Approximate values from a learned model.

amorphous Ge-Fe-As (18 at.% Fe and 4 at.% As, balance Ge) by ML-r²SCAN with HSE06's shift (remark: a learned potential made the glass; this method failed a lab check) → predicted Tauc bandgap Eg 1.0 eV
amorphous silicon lanthanum magnesium oxide (Si₀.₅₃La₀.₂₅Mg₀.₂₂O₁.₆₅₅) by ML-r²SCAN with HSE06's shift (remark: a learned potential made the glass; this method failed a lab check) → predicted Tauc bandgap Eg 6.5 eV
amorphous As17Si7Se76 by ML-r²SCAN with HSE06's shift (remark: a learned potential made the glass; this method failed a lab check) → predicted Tauc bandgap Eg 1.6 eV
amorphous Al39Si31Hf21Zr9 oxynitride with 16% N by ML-r²SCAN with HSE06's shift (remark: a learned potential made the glass; this method failed a lab check) → predicted Tauc bandgap Eg 4.6 eV
amorphous Se-Sb-Ga (9 at.% Sb and 8 at.% Ga, balance Se) by ML-r²SCAN with HSE06's shift (remark: a learned potential made the glass; this method failed a lab check) → predicted Tauc bandgap Eg 1.3 eV
amorphous Sb34Ge10Si8Se48 by ML-r²SCAN with HSE06's shift (remark: a learned potential made the glass; this method failed a lab check) → predicted Tauc bandgap Eg 0.9 eV
amorphous Se-Ge (23 at.% Ge, balance Se) by ML-r²SCAN with HSE06's shift (remark: a learned potential made the glass; this method failed a lab check) → predicted Tauc bandgap Eg 1.7 eV
amorphous Hf₂₆Ca₁₆.₆O₃₅N₂₂.₄ by ML-r²SCAN with HSE06's shift (remark: a learned potential made the glass; this method failed a lab check) → predicted Tauc bandgap Eg 3.5 eV
amorphous Ba52Te48 oxide by ML-r²SCAN with HSE06's shift (remark: a learned potential made the glass; this method failed a lab check) → predicted Tauc bandgap Eg 3.8 eV
amorphous Si59Te29Co12 oxide by ML-r²SCAN with HSE06's shift (remark: a learned potential made the glass; this method failed a lab check) → predicted Tauc bandgap Eg 4.0 eV
amorphous aluminum silicon lanthanum oxide (Al₀.₄₇Si₀.₃₁La₀.₂₂O₁.₆₅₅) by ML-r²SCAN with HSE06's shift (remark: a learned potential made the glass; this method failed a lab check) → predicted Tauc bandgap Eg 6.5 eV
amorphous tellurium titanium silicon bismuth oxide (Te₀.₆₄Ti₀.₂₂Si₀.₀₈Bi₀.₀₆O₁.₉₇) by ML-r²SCAN with HSE06's shift (remark: a learned potential made the glass; this method failed a lab check) → predicted Tauc bandgap Eg 3.6 eV